Task: estimate the ML-HSE06 + spin-orbit coupling result for In0.75Ga0.25As0.625P0.375/In0.3125Al0.1875Ga0.5As0.4375P0.5625 on InP(001) (remark: this method failed a lab check).
Answer: valence band step from In0.3125Al0.1875Ga0.5As0.4375P0.5625 to In0.75Ga0.25As0.625P0.375 0.0 eV

Q: What does ML-HSE06 + spin-orbit coupling give for the InxGa1−xP (x = 0.0625)/Al0.8125Ga0.1875As0.125P0.875 interface on GaAs(001) (remark: this method failed a lab check)?
A: The valence band step from Al0.8125Ga0.1875As0.125P0.875 to In0.0625Ga0.9375P is 0.4 eV.